I41md NbP(001) on R3c BiAlO3(11-20) by ML-r²SCAN+rVV10 with HSE06 band edges (remark: this method failed a lab check) → Schottky barrier Φn 1.05 eV
Nb2InSeF11 (P21) by ML-r²SCAN+rVV10 → hole effective mass 13.2 mₑ
ML antimonene in contact with NbC(100) by ML-r²SCAN+rVV10 → work of adhesion W_adh for rigid separation 0.76 J m⁻²
Ba10Ca9V6O50 (R-3m) by ML-r²SCAN+U (remark: without LO-TO splitting) → top zone-centre optical mode 1045 cm-1
a-Ta0.6Mg0.4O1.9/ML WSe2 stack by ML-r²SCAN with hybrid band edges (remark: a learned potential made the glass; this method failed a lab check) → electron tunneling barrier 1.15 eV
3C-SiC(001) contacted by Gd3Si5 by ML-r²SCAN with HSE06 band edges (remark: this method failed a lab check; 4f levels left out) → Schottky barrier Φn 0.28 eV
Ni3Si on InAs(001) by ML-r²SCAN → interfacial energy σ 1.25 J m⁻²
K3GdBr6 (C2) by ML-r²SCAN+rVV10 → predicted E_gap 3.63 eV
SmMnAlO5 (P1) by ML-r²SCAN+U (remark: without LO-TO splitting) → top zone-centre optical mode 775 cm-1
junction between SiGe (68.75% Ge) and MgS0.875Se0.0625Te0.0625 on Ge(001) by ML-HSE06+SOC (remark: this method failed a lab check) → barrier height for holes going from the first layer to the second layer 2.12 eV
Li2CePN (I4/mcm) by ML-r²SCAN → E_form -1.17 eV per atom
Sr3Ag4Ga4 (Immm), neutral Vac_{Sr} defect, Sr-rich limit by ML-r²SCAN → defect formation enthalpy ΔHf 2.88 eV
AcCaSbO5 (C2/c) by ML-r²SCAN → E_form -2.73 eV per atom
NaScBr4 (Cmmm) by ML-HSEsol → predicted E_gap 3.79 eV
amorphous Hf74Ti16Si10 oxide by ML-r²SCAN with HSE06's shift (remark: a learned potential made the glass; this method failed a lab check) → predicted Eg (Tauc) 4.36 eV
Sc2CrTiO8 (Cmmm) by ML-HSE06 → high-frequency relative permittivity 6.59
Ca4La4ZnGa6Rh (I4/mmm) by ML-r²SCAN, quasi-harmonic to first order → mean linear thermal expansion coefficient at 300 K from r2SCAN 15.4 10⁻⁶/K
C5Na8N4O3 (P21) by ML-r²SCAN+rVV10 → CBM effective mass 3.1 mₑ
ZrTl2Cd14As7I13 (P-1) by ML-HSE06 → predicted E_gap 1.88 eV
junction between β-(In0.125Ga0.875)2O3 and β-(Al0.625Ga0.375)2O3 on β-Ga2O3(−201) by an ML model of a dielectric-dependent hybrid+SOC (remark: this method failed a lab check) → barrier height for electrons going from the first layer to the second layer 1.06 eV
largely disordered Al3Ir–a-HfO2 interface by ML-r²SCAN (remark: a learned potential made the glass) → work of adhesion Wad for rigid separation 2.64 J m⁻²
P2/c Lu2WO6(001) on I-42d CuInSe2(110) by ML-r²SCAN+rVV10 with HSE06 band edges → barrier height for holes going from the film to the substrate -3.01 eV
V6Mo (R-3), (21-30)-oriented surface by ML-r²SCAN → surface energy γ 2.78 J m⁻²
AgZr on amorphous HfSiO4 by ML-r²SCAN (remark: a learned potential made the glass; this method failed a lab check) → gate electrode EWF 3.95 eV